Estimates from a network trained on simulations for real and hypothetical materials (not simulated directly):

With ML-r2SCAN, we obtain for Rb2Ag2SeS3 (P63/m) a Poisson's ratio σ of 0.325.

Calculations on the lithium barium aluminum oxide LiBa2AlO4 (#8) with ML-r2SCAN+rVV10 yield a Poisson's ratio σ of 0.297.

With ML-r2SCAN+U, we obtain for PdMnTi5O12 (P1) a Poisson's ratio σ of 0.330.

With ML-r2SCAN+rVV10, we obtain for Ca4SbPTe2 (#10) a Poisson's ratio σ of 0.237.

Calculations on Mn3SnP (I4/mcm) with ML-r2SCAN yield a Poisson's ratio σ of 0.207.

With ML-r2SCAN+rVV10, we obtain for La4H12I6Ba3 (#2) a Poisson's ratio σ of 0.256.

Calculations on Cs4Sr2MgZn3Au7 (P-6m2) with ML-r2SCAN yield a Poisson's ratio σ of 0.357.

With ML-r2SCAN, we obtain for ScHf2Ir2 (I4/mmm) a Poisson's ratio σ of 0.390.

Calculations on the Ti-Pd-Ir compound Ti3Pd2Ir (#65) with ML-r2SCAN yield a Poisson's ratio σ of 0.351.

With ML-r2SCAN, we obtain for La2Ni2Sn (C2/c) a Poisson's ratio σ of 0.348.

Calculations on the potassium manganese hafnium fluoride KMnHfF7 (#11) with ML-r2SCAN+U yield a Poisson's ratio σ of 0.302.

Calculations on the mercury beryllium selenide Hg4BeSe5 (#82) with ML-r2SCAN+rVV10 yield a Poisson's ratio σ of 0.358.

With ML-r2SCAN+rVV10, we obtain for Ba2GaGeAs (#11) a Poisson's ratio σ of 0.281.

Calculations on C24H38Fe4I6N4O4 (#2) with ML-r2SCAN+rVV10 yield a Poisson's ratio σ of 0.283.

Calculations on Er4GeSb10S5 (#10) with ML-r2SCAN yield a Poisson's ratio σ of 0.260.

With ML-r2SCAN, we obtain for Sr2Ni3AlTi4 (P-4m2) a Poisson's ratio σ of 0.301.

With ML-r2SCAN, we obtain for Co3PtSi4 (R3) a Poisson's ratio σ of 0.306.

Calculations on C18H12O14Y2 (#2) with ML-r2SCAN+rVV10 yield a Poisson's ratio σ of 0.327.

Calculations on the Au-Er-Mg compound AuEr5Mg6 (#71) with ML-r2SCAN yield a Poisson's ratio σ of 0.280.

Calculations on RbZnGaSe3 (Cm) with ML-r2SCAN+rVV10 yield a Poisson's ratio σ of 0.282.

Calculations on the cesium tungsten phosphide Cs6WP4 (#186) with ML-r2SCAN+rVV10 yield a Poisson's ratio σ of 0.313.

Calculations on Ba4Sb2S (#122) with ML-r2SCAN+rVV10 yield a Poisson's ratio σ of 0.255.

Calculations on ScHf(CN2)2N (#1) with ML-r2SCAN+rVV10 yield a Poisson's ratio σ of 0.316.

Calculations on SrAsF5 (#57) with ML-r2SCAN yield a Poisson's ratio σ of 0.275.